Formula, Symmetry, System, Method, Remark, (+1/0) defect level above the top of the valence band [eV]
Cd7ZnTe8, F-43m, Sr on Cd's site, ML-HSE, further charges may be stable, 0.01